# Estimates from a network trained on simulations for possibly hypothetical materials

Formula  Symmetry  Functional  Result
barium hexafluorogermanate  R-3  ML-HSE06  high-frequency dielectric constant ε<sub>∞</sub> 2.23
LiV3SnO8  P21  ML-HSE06  high-frequency dielectric constant ε<sub>∞</sub> 4.93
Cd<sub>2</sub>LaNaTe<sub>2</sub>S<sub>2</sub>  R-3m  ML-r2SCAN  optical dielectric constant calculated with r2SCAN 6.19
YNi(TeO4)(OH)3  C2/c  ML-HSE06  high-frequency dielectric constant ε<sub>∞</sub> 3.25
Ra6TiMn2O12  I4/mmm  ML-HSE06  high-frequency dielectric constant ε<sub>∞</sub> 5.08
strontium chromate  Cmcm  ML-HSE06  high-frequency dielectric constant ε<sub>∞</sub> 3.05
CaMn3As2S8O4  P21/c  ML-HSE06  high-frequency dielectric constant ε<sub>∞</sub> 4.58
Ba4In2Te2Se5  P4/mbm  ML-r2SCAN  optical dielectric constant calculated with r2SCAN 6.20
BiCaKTeO<sub>6</sub>  P-1  ML-r2SCAN  optical dielectric constant calculated with r2SCAN 4.30
V<sub>3</sub>Tl<sub>2</sub>O<sub>8</sub>  P4bm  ML-r2SCAN+U and HSE06  high-frequency dielectric constant ε<sub>∞</sub> 4.13
Ba4Zr3TiSi4O20  P-1  ML-HSE06  high-frequency dielectric constant ε<sub>∞</sub> 3.35
FeCuPO<sub>4</sub>  Imma  ML-HSE06  high-frequency dielectric constant ε<sub>∞</sub> 3.55
SbAs7O20  P1  ML-HSE06  high-frequency dielectric constant ε<sub>∞</sub> 3.27
NbLaF<sub>7</sub>  P-1  ML-r2SCAN and r2SCAN+rVV10  high-frequency dielectric constant ε<sub>∞</sub> 2.48
Dy<sub>5</sub>Cs<sub>2</sub>BSO<sub>13</sub>  R3  ML-r2SCAN  high-frequency dielectric constant ε<sub>∞</sub> 3.35
gallium phosphate  P6<sub>2</sub>22  ML-r2SCAN  optical dielectric constant calculated with r2SCAN 2.42